Every entry in this file is a machine-learned estimate of what the listed functional would return, not a calculated or measured result. Some random noise has been added.

The surrogate HSE06 value of the binding energy (cost of moving the two defects far apart, all species neutral) for the first-neighbour pair formed by substitutional W on the Ge site and Br on the Si sublattice in SiGe, ordered as zinc blende (the real alloy is random) is 1.5 eV.
Turning to an extra vanadium atom between lattice sites attached to a monovacancy with one Bi substituted in its first shell in silicon (remark: all defects neutral), the surrogate HSE06 incremental interstitial binding energy amounts to 2.46 eV.
Evaluating the neutral-pair binding energy (positive when the pair is more stable than its separate neutral parts) for one S atom in place of a host Si atom and substitutional Co on the Si site in adjacent positions in the Si (Fd-3m) lattice with surrogate HSE06 gives 2.47 eV.
Estimated interstitial binding energy (relative to the existing neutral cluster and a distant neutral interstitial, positive if bound) for the dopant-decorated vacancy Be3V in germanium with an extra Cl atom between lattice sites attached (surrogate HSE06): 4.84 eV.
In this work, the binding energy (energy released when two neutral defects form a neutral pair) for Ge (Fd-3m) containing a single Ru atom replacing Ge and the Li interstitial as nearest neighbours at the surrogate HSE06 level is about 1.0 eV.
Within surrogate HSE06, the interstitial binding energy (relative to the existing neutral cluster and a distant neutral interstitial, positive if bound) for a dopant-vacancy complex of composition Zn4V in Si with interstitial B attached comes to 2.2 eV.
When a vacancy with two Al and two Bi on neighbouring lattice sites in silicon (remark: all defects neutral) is treated with surrogate HSE06, the overall binding energy is about 6.1 eV.
What does surrogate HSE06 give for the trapping energy (energy released when the neutral cluster binds one more neutral interstitial) of Zn at an interstitial site bound to a vacancy whose nearest neighbours include one Al in Si (Fd-3m)? 3.95 eV.
Next is the defect in silicon made by adding interstitial Na to the TeV complex, where surrogate HSE06 puts the trapping energy (energy released when the neutral cluster binds one more neutral interstitial) at about 2.1 eV.
For the pair binding energy for a substitutional vanadium atom with a monovacancy as its nearest neighbour in Si (remark: all defects neutral), the surrogate HSE06 value is 3.0 eV.
The surrogate HSE06 value of the pair binding energy (energy of the isolated neutral defects minus that of the neutral pair) for SiGe (F-43m) with N at a site normally held by Si sitting right next to one H atom in place of a host Si atom is about 0.99 eV.
Note on a cluster of two Te substituted next to a vacancy in germanium with Pt at an interstitial site attached (remark: all defects neutral): interstitial-to-cluster binding energy with surrogate HSE06 is about 2.1 eV.
Checked the surrogate HSE06 binding energy for Ge (Fd-3m) containing a monovacancy and the Be_Ge substitutional defect as nearest neighbours (remark: all defects neutral) and got 0.7 eV.
Turning to the nearest-neighbour pair of Co substituting for Si and one Y atom in place of a host Si atom in SiGe, ordered as zinc blende (the real alloy is random) (remark: all defects neutral), the surrogate HSE06 defect-defect binding energy amounts to 1.20 eV.
Entry for the nearest-neighbour pair of a single Fe atom replacing Ge and a single O interstitial in germanium (remark: all defects neutral): surrogate HSE06 pairwise binding energy = 0.8 eV.
Using surrogate HSE06, we find that the pairing energy (isolated neutral defects minus neutral pair, positive if bound) for Mn on a host lattice site immediately neighbouring an interstitial Nb atom in Ge (Fd-3m) is about 3.04 eV.
In the case of an interstitial Au atom directly beside the Sc_i defect in SiGe, ordered as zinc blende (the real alloy is random), the neutral-state binding energy from surrogate HSE06 is 1.74 eV.
What does surrogate HSE06 give for the binding energy (drop in energy from two distant neutral defects to one neutral pair) of Pd at an interstitial site in the first coordination shell of a single Y atom replacing Ge in SiGe, ordered as zinc blende (the real alloy is random)? about 1.9 eV.
